Estimates for ideal, clean interfaces

surrogate r²SCAN+rVV10 run on AlAsO4 (10-12) [P3121] with a CoGa (110) [Pm-3m] overlayer (remark: this method failed a lab check: work of separation) finished: work per unit area to separate the interface into two free surfaces = 1.9 J m⁻²